All values below are estimates from a machine-learned model of what the named method would give, not calculations or measurements. Some random noise has been added.

Applied to one As atom in place of a host Si atom at the plane of contact between PdGe and Si(001) (remark: an idealized interface), ML-estimated r2SCAN gives the interfacial dopant segregation energy as about -0.8 eV.
Using ML-estimated HSE06, we find that the pair binding energy (neutral charge states, negative if unbound) for a complex of a single S vacancy and one H atom adsorbed on the sheet at nearest-neighbour separation in monolayer WS2 is 2.9 eV.
Next is In(101)/YF3(111) (β-YF3 structure) with a sheet density of 8.4e14 B atoms per cm² between film and substrate (remark: not checked against measurements), where ML-estimated r2SCAN puts the relaxed adhesion energy (work per area to split the interface, minimized over which surface keeps the impurity) at about 0.4 J/m².
Here the minimum segregation energy (interface minus semiconductor interior, at the most favourable site) for Pd3P on SiGe(001) with substitutional C on the Si site at the interface (remark: an idealized interface) is given by ML-estimated r2SCAN as about -0.4 eV.
ML-estimated HSE06 | a vacancy decorated with three P and one Al on adjacent substitutional sites in silicon | full dissociation energy (cost of separating the cluster into a vacancy and individual dopants, all neutral) | 6.3 eV
Within ML-estimated r2SCAN, the relaxed interfacial work of separation for Mo-ended SrMoO3(001) (cubic perovskite structure) covered first with S at a dose of 7.4e14 cm^-2 and then with Cd(0001) (remark: not checked against measurements) comes to 0.75 J/m².
Evaluating the segregation energy per atom (most stable interface position minus a position inside the semiconductor) for Pt2Si on SiGe(001) with a single S atom replacing Si at the interface (remark: an idealized interface) with ML-estimated r2SCAN gives -0.40 eV.
Going by ML-estimated r2SCAN, the segregation energy (dopant energy at the best interface site minus that inside the semiconductor) for an interstitial Mn atom at the interface that Ge(110) forms with Re (remark: an idealized interface) should be -3.0 eV.
Within the ML-estimated r2SCAN+rVV10 approximation, the relaxed film-substrate work of separation for Ta(110) on B-type pentoxide-type Nb2O5(111) with 1/2 ML of Cl where the two meet (remark: this method failed a lab check: a work of adhesion's change between two substrates) takes the value 0.3 J/m2.
Next is Ni(111) in contact with TaN(001) (rock salt structure) across an interface containing N at 1/4 monolayer coverage (remark: this method has passed no lab check, and failed one on pairs that react), where ML-estimated r2SCAN+rVV10 puts the impurity-modified work of separation at 3.4 J/m2.
Modelling TiSi-ended Ti5Si3(0001) (Mn5Si3 structure) covered first with 1.0e15 B atoms per square centimetre and then with Al(111) (remark: not checked against measurements) with ML-estimated r2SCAN, one finds that the relaxed separation work (lower of the values for leaving the impurity on the film or on the substrate) is 2.3 J/m².
ML-estimated r2SCAN | Pd2Si(10-11) (Fe2P structure) coated with Mo(110), with a sheet density of 3.5e14 S atoms per cm² at the boundary (remark: not checked against measurements) | relaxed adhesion energy (work per area to split the interface, minimized over which surface keeps the impurity) | about 1.58 J/m²
For the defect-pair binding energy (all species neutral, positive for attraction) for a single S interstitial in the first coordination shell of Li on a host lattice site in Ge, the ML-estimated HSE06 value is 1.97 eV.
